According to ML-DFT (r2SCAN), ZrH on H-terminated diamond(111) has an interface energy per unit area of 0.45 J/m².
At the ML-r²SCAN+rVV10 level, TbSc$_3$Bi$_{12}$S$_{24}$ [P$\bar{1}$] (remark: 4f levels left out) shows an estimated bandgap energy of 1.66 eV.
According to ML-r²SCAN+rVV10 with HSE06 band edges, the Ag(100)–1L-GeS interface (remark: this method failed a lab check) has an n-type SBH of 0.78 eV.
At the ML-r²SCAN+rVV10 with HSE06 band edges level, the $\mathrm{Fe_{In}}$ defect in Ag$_2$InBSe$_4$ [I$\bar{4}$] (remark: further charges may be stable) shows an ε(-/0) − E$_v$ of 0.96 eV.